Surrogate-model predictions

Within ML-estimated HSE06, Sn_Si with a neighbouring V_Si carrying total charge +4 in 3C-SiC is found to have a kinetic barrier to long-range diffusion of 6.55 eV. Be migration by the interstitial mechanism in YF3 (space group Pnma) (orthorhombic, charge +2) was studied in ML-HSE06, where its migration barrier equals 1.01 eV. Within surrogate HSE06, an extra Mn atom between lattice sites immediately neighbouring the Sn-on-Al substitution in wurtzite AlN (space group P63mc) is found to have an energy lowering upon pairing, Sn_Al(0) + Mn_i(0) → Sn_Al–Mn_i(0) of 0.87 eV. Cl substituting for Se in the first coordination shell of the F interstitial in 2H-WSe2 (space group P63/mmc) was studied in ML-estimated HSE06, where its binding energy with pair and constituents neutral equals 1.95 eV.